Estimated by a model fitted to DFT

| crystal | functional | remark | W_sep [J/m^2] |
|---|---|---|---|
| Cu(111) on CaTiO3(100) (orthorhombic perovskite structure) | ML-r2SCAN+rVV10 | this method failed a lab check: a work of adhesion's change between two substrates | 0.89 |
| Al(111) (Fm-3m)/Sr2SnS4(100) (Ama2) | ML-r2SCAN+rVV10 | this method failed a lab check: work of separation | 0.51 |
| NiSi(001) (Pnma)/SrO(100) (Fm-3m) | ML-r2SCAN+rVV10 | this method failed a lab check: work of separation | 1.25 |
| Nb3Te(110) (Pm-3n)/AgCl(110) (Fm-3m) | ML-r2SCAN+rVV10 | this method failed a lab check: work of separation | 2.56 |